Neural-network predictions for known or invented materials (not first-principles results).

When Ti2BiC in P63/mmc is calculated with ML-DFT (r2SCAN), the states at the Fermi level is 0.588 per eV per atom.
When Y2Cu3TeS4 in No. 11 is calculated with ML-DFT (r2SCAN), the states at the Fermi level is 0.157 per eV per atom.